A fitted model's guesses for possibly hypothetical materials:

Within ML-r2SCAN+rVV10, LiCuZnSnS4 (No. 82) is found to have an incompressibility of 61 GPa.
Within ML-r2SCAN, Mg13Se7S6 (No. 148) is found to have an incompressibility of 71 GPa.
Within ML-LDA, Hf10Zr4Sb20Rh (C2/m) is found to have an incompressibility of 106 GPa.
Within ML-PBEsol, the lanthanum gallium palladium oxide La3GaPd12O18 (No. 187) is found to have an incompressibility of 182 GPa.
Within ML-r2SCAN+rVV10, the francium barium telluride Fr2BaTe (No. 139) is found to have an incompressibility of 10.2 GPa.
C14H20AuNS (No. 2) was studied in ML-r2SCAN+rVV10, where its incompressibility equals 11.1 GPa.
Within ML-r2SCAN+rVV10, K7Be3V3Te9S4 (No. 14) is found to have an incompressibility of 19.9 GPa.
Within ML-PBEsol, intermetallic SrIr2Sn (No. 166) is found to have an incompressibility of 106 GPa.